Machine-learning estimates, not calculations

{"compound": "α-Ge", "system": "Mg-Bi pair (Mg_{Ge}–Bi_{Ge})", "method": "ML-estimated HSE06", "pairing energy (positive = bound) for neutral pair from neutral constituents [eV]": 1.57}
{"compound": "beta-Si3N4", "system": "Mn-Al pair (Mn_{Si}–Al_{Si})", "method": "surrogate HSE06", "pairing energy (positive = bound) for Al_{Si}^- + Mn_{Si}^2- ⇌ (Al_{Si}-Mn_{Si})^3- [eV]": -1.2}
{"compound": "wurtzite AlN", "system": "Sb-Cd pair (Sb_{Al}–Cd_{Al})", "method": "ML-predicted HSE06", "pairing energy (positive = bound) for Cd_{Al}^- + Sb_{Al}^2+ ⇌ (Cd_{Al}-Sb_{Al})^+ [eV]": 1.07}
{"compound": "4H-SiC", "system": "Ni-B pair (Ni_{i}–B_{C})", "method": "ML-predicted HSE06", "pairing energy (positive = bound) for B_{C}^0 + Ni_{i}^+ ⇌ (B_{C}-Ni_{i})^+ [eV]": 1.61}
{"compound": "beta-Ga2O3", "space_group": "C2/m", "system": "vacancy-C pair (V_{O}–C_{Ga})", "method": "ML-HSE06", "pairing energy (positive = bound) for C_{Ga}^+ + V_{O}^0 ⇌ (C_{Ga}-V_{O})^+ [eV]": 0.61}
{"compound": "wurtzite GaN", "system": "vacancy-Re pair (V_{N}–Re_{Ga})", "method": "estimated HSE06", "pairing energy (positive = bound) for Re_{Ga}^0 + V_{N}^+ ⇌ (Re_{Ga}-V_{N})^+ [eV]": 1.17}
{"compound": "ordered Hf0.5Zr0.5O2", "space_group": "Pc", "system": "Ge-B pair (Ge_{Hf}–B_{Hf}), ordered arrangement of the alloy atoms", "method": "ML-predicted HSE06", "pairing energy (positive = bound) for B_{Hf}^- + Ge_{Hf}^2- ⇌ (B_{Hf}-Ge_{Hf})^3- [eV]": 0.46}
{"compound": "hexagonal GeO2", "system": "Ni-H pair (Ni_{i}–H_{i})", "method": "estimated HSE06", "pairing energy (positive = bound) for H_{i}^- + Ni_{i}^0 ⇌ (H_{i}-Ni_{i})^- [eV]": 0.63}
{"compound": "monoclinic HfO2", "system": "Ta-As pair (Ta_{Hf}–As_{O})", "method": "ML-HSE06", "pairing energy (positive = bound) for As_{O}^3+ + Ta_{Hf}^+ ⇌ (As_{O}-Ta_{Hf})^4+ [eV]": -0.36}
{"compound": "zincite (ZnO)", "system": "vacancy-As pair (V_{O}–As_{Zn})", "method": "ML-predicted HSE06", "pairing energy (positive = bound) for Fermi energy at mid-gap [eV]": 0.01}
{"compound": "zinc-blende CdTe", "space_group": "F-43m", "system": "As on Te's site next to La on Cd's site", "method": "estimated HSE06", "pairing energy (positive = bound) for As_{Te}^- + La_{Cd}^+ ⇌ (As_{Te}-La_{Cd})^0 [eV]": 0.59}
{"compound": "rutile SnO2", "space_group": "P42/mnm", "system": "Sb on Sn's site next to interstitial N", "method": "ML-HSE06", "pairing energy (positive = bound) for Fermi energy at the valence band edge [eV]": -0.87}
{"compound": "zinc-blende Si0.5Ge0.5", "system": "Co-vacancy pair (Co_{i}–V_{Si}), ordered arrangement of the alloy atoms", "method": "estimated HSE06", "pairing energy (positive = bound) for V_{Si}^2- + Co_{i}^0 ⇌ (V_{Si}-Co_{i})^2- [eV]": 1.86}
{"compound": "α-SnO", "system": "vacancy-W pair (V_{O}–W_{Sn})", "method": "surrogate HSE06", "pairing energy (positive = bound) for W_{Sn}^2+ + V_{O}^0 ⇌ (W_{Sn}-V_{O})^2+ [eV]": 0.25}
{"compound": "h-BN", "space_group": "P63/mmc", "system": "Sn-La pair (Sn_{B}–La_{B})", "method": "ML-predicted HSE06", "pairing energy (positive = bound) for La_{B}^0 + Sn_{B}^- ⇌ (La_{B}-Sn_{B})^- [eV]": 0.74}
{"compound": "zinc-blende InP", "system": "Mn-W pair (Mn_{i}–W_{In})", "method": "ML-HSE06", "pairing energy (positive = bound) for W_{In}^+ + Mn_{i}^+ ⇌ (W_{In}-Mn_{i})^2+ [eV]": 0.37}
{"compound": "GaSb-I", "system": "Si-Ca pair (Si_{Sb}–Ca_{Ga})", "method": "ML-predicted HSE06", "pairing energy (positive = bound) for Ca_{Ga}^- + Si_{Sb}^- + h⁺ ⇌ (Ca_{Ga}-Si_{Sb})^- [eV]": 0.08}
{"compound": "sinoite (Si2N2O)", "system": "K-Cl pair (K_{i}–Cl_{i})", "method": "surrogate HSE06", "pairing energy (positive = bound) for Fermi energy at mid-gap [eV]": 1.45}
{"compound": "monoclinic ZrO2", "space_group": "P21/c", "system": "Ni-Ti pair (Ni_{i}–Ti_{Zr})", "method": "ML-HSE06", "pairing energy (positive = bound) for Ti_{Zr}^- + Ni_{i}^- ⇌ (Ti_{Zr}-Ni_{i})^2- [eV]": 0.55}
{"compound": "sapphire (Al2O3)", "system": "Si-Fe pair (Si_{O}–Fe_{Al})", "method": "ML-estimated HSE06", "pairing energy (positive = bound) for Fermi energy at mid-gap [eV]": 1.59}
{"compound": "rock-salt MgO", "system": "Ni-Sn pair (Ni_{i}–Sn_{Mg})", "method": "surrogate HSE06", "pairing energy (positive = bound) for Sn_{Mg}^2+ + Ni_{i}^+ ⇌ (Sn_{Mg}-Ni_{i})^3+ [eV]": -0.98}
{"compound": "α-quartz SiO2", "system": "vacancy-Mg pair (V_{Si}–Mg_{Si})", "method": "estimated HSE06", "pairing energy (positive = bound) for Mg_{Si}^0 + V_{Si}^0 ⇌ (Mg_{Si}-V_{Si})^0 [eV]": 3.58}
{"compound": "Cu2O", "space_group": "Pn-3m", "system": "Mg-Ga pair (Mg_{Cu}–Ga_{O})", "method": "estimated HSE06", "pairing energy (positive = bound) for Fermi energy at mid-gap [eV]": 1.09}
{"compound": "zinc-blende ZnS", "space_group": "F-43m", "system": "B on Zn's site next to Mg on Zn's site", "method": "ML-HSE06", "pairing energy (positive = bound) for neutral pair from neutral constituents [eV]": 0.15}
{"compound": "Si-I", "system": "Si-C pair (Si_{i}–C_{Si})", "method": "surrogate HSE06", "pairing energy (positive = bound) for C_{Si}^0 + Si_{i}^- ⇌ (C_{Si}-Si_{i})^- [eV]": 1.48}
{"compound": "rhombohedral LaAlO3", "system": "Y-P pair (Y_{La}–P_{La})", "method": "ML-HSE06", "pairing energy (positive = bound) for P_{La}^2- + Y_{La}^0 ⇌ (P_{La}-Y_{La})^2- [eV]": 0.19}
{"compound": "tetragonal SrTiO3", "space_group": "I4/mcm", "system": "P on Ti's site next to a vacancy of O", "method": "ML-estimated HSE06", "pairing energy (positive = bound) for Fermi energy at mid-gap [eV]": 0.23}
{"compound": "anatase TiO2", "space_group": "I41/amd", "system": "vacancy of O next to interstitial Mn", "method": "estimated HSE06", "pairing energy (positive = bound) for V_{O}^2+ + Mn_{i}^2+ ⇌ (V_{O}-Mn_{i})^4+ [eV]": -0.16}
{"compound": "ZB GaAs", "system": "Ni-H pair (Ni_{i}–H_{i})", "method": "ML-HSE06", "pairing energy (positive = bound) for neutral pair from neutral constituents [eV]": 0.71}
{"compound": "molybdenite (MoS2)", "space_group": "P63/mmc", "system": "Cu-P pair (Cu_{i}–P_{S})", "method": "surrogate HSE06", "pairing energy (positive = bound) for P_{S}^- + Cu_{i}^+ ⇌ (P_{S}-Cu_{i})^0 [eV]": 0.82}
{"compound": "2H-WS2", "space_group": "P63/mmc", "system": "Ca-Ba pair (Ca_{W}–Ba_{W})", "method": "estimated HSE06", "pairing energy (positive = bound) for Ba_{W}^- + Ca_{W}^- ⇌ (Ba_{W}-Ca_{W})^2- [eV]": 1.17}
{"compound": "zircon-type HfSiO4", "system": "N-Ge pair (N_{i}–Ge_{Si})", "method": "ML-predicted HSE06", "pairing energy (positive = bound) for Ge_{Si}^0 + N_{i}^0 ⇌ (Ge_{Si}-N_{i})^0 [eV]": 0.08}